However they are worded, all statements below give machine-learned estimates of the named method's results, not calculations or measurements. Some random noise has been added.

In the ML-HSE06 description of substitutional As on the N site directly beside Pt on the N sublattice in Si2N2O (Cmc21), the neutral-pair binding energy is 0.37 eV.
The impurity-modified work of separation that ML-r2SCAN assigns to a film of Al3Sc(111) on rhombohedral trifluoride-type AlF3(01-12) with C at 0.65 monolayer coverage at the interface (remark: not checked against measurements) is about 1.0 J/m2.
In ML-HSE06, the total association energy (energy released when the vacancy and all dopants come together, all species neutral) associated with a vacant site bordered by one Te and two Sn in substitutional positions in Ge is 3.4 eV.
ML-r2SCAN predicts the interface segregation energy for an extra Al atom between lattice sites at an interface site in the Zn/Ge(001) stack (remark: an idealized interface) to be about -2.7 eV.
The ML-r2SCAN number for the bulk-to-interface transfer energy (dopant energy at the best interface site minus that in the semiconductor) of a single Bi atom replacing Si at an interface site in the amorphous Zr0.6Tm0.4O1.54N0.17/Si(001) stack (remark: an idealized interface; a learned potential made the glass) is -1.4 eV.
ML-HSE06 neutral-state binding energy for monolayer MoSe2 containing Ga on the Mo sublattice and W on the Mo sublattice as nearest neighbours: about 0.9 eV.
Question: For the Ru interstitial as a nearest neighbour of the Nb_B substitutional defect in cubic BN, what is the defect binding energy (pair and separate parts all uncharged, positive means bound) in ML-HSE06? Answer: about 0.6 eV.
For a defect pair in InP with the Zr interstitial next to the C_i defect (remark: all defects neutral), ML-HSE06 gives the defect-pair binding energy as 2.6 eV.
Result for the first-neighbour pair formed by Fe substituting for Ge and the Pt_i defect in SiGe, ordered as zinc blende (the real alloy is random), ML-HSE06 level, binding energy (energy released when two neutral defects form a neutral pair): 2.1 eV.
Question: For a defect pair in HfO2 (Pca21) with the P_Hf substitutional defect next to the Nb interstitial, what is the binding energy (neutral pair relative to its separate neutral parts, positive if bound) in ML-HSE06? Answer: 4.0 eV.
With the ML-HSE06 functional, the sequential binding energy (energy with which the preformed neutral cluster holds one further neutral interstitial) for Si containing one Nb atom in an interstitial position attached to a vacancy decorated with two Zn on adjacent substitutional sites works out to 2.1 eV.
The predicted pairwise binding energy for an interstitial Ti atom with interstitial Al as its nearest neighbour in zinc-blende ZnTe (remark: all defects neutral), using ML-HSE06, is 1.21 eV.
